# Learned estimates of DFT results for real and hypothetical materials

crystalline Ag3Ni on a-HfSiO4 | ML-r2SCAN meta-GGA (remark: a learned potential made the glass) | work of separation with slabs frozen at the interface geometry: 0.48 J/m2
monoclinic TiO2 (titanium(IV) oxide) (P2/m), Nb_{Ti} center | an ML model of the study of a defect (r²SCAN, against HSE06's band edges) (remark: further charges may be stable) | formation energy of the defect with the Fermi level at mid-gap, under growth conditions that favour it: -0.37 eV